Machine-learning estimates, not calculations

According to estimated r2SCAN+rVV10, praseodymium hexaboride (111) (Pm-3m) grown on lithium cobalt oxide (0001) (R-3m) (remark: this method failed a lab check: work of separation) has an interface separation energy of 0.9 J m⁻².
According to estimated r2SCAN+rVV10, CuRhO₂(10-11) (R-3m) grown on scandium nitride (100) (Fm-3m) has an interface separation energy of 1.8 J m⁻².
At the estimated r2SCAN+rVV10 level, LaMg(100) (Pm-3m) grown on thorium(IV) nitride (0001) (R-3m) (remark: this method failed a lab check: work of separation) shows an interface separation energy of 1.6 J m⁻².
According to estimated r2SCAN+rVV10, trimolybdenum silicide (111) (Pm-3n) grown on AlGaN₂(110) (Pmc2₁) [wurtzite (10-10)] (remark: this method failed a lab check: work of separation) has an interface separation energy of 2.6 J m⁻².
At the estimated r2SCAN+rVV10 level, Ir(111) on N-ended TaN(11−21) (ε-TaN structure) (remark: this method has passed no lab check, and failed one on pairs that react) shows a work of interfacial separation per unit area of 3.2 J m⁻².
According to estimated r2SCAN+rVV10, NiMnSb(111) (F-43m) grown on yttrium tantalate (010) (P2/c) (remark: this method failed a lab check: work of separation) has an interface separation energy of 1.4 J m⁻².
According to estimated r2SCAN+rVV10, LuIr₂(100) (Fd-3m) grown on Nb₃Si(100) (P4₂/n) has an interface separation energy of 5 J m⁻².
According to estimated r2SCAN+rVV10, Fm-3m HoTe(100) on R-3c AlF3(01-12) (remark: this method failed a lab check: work of separation) has an interface separation energy of 0.7 J m⁻².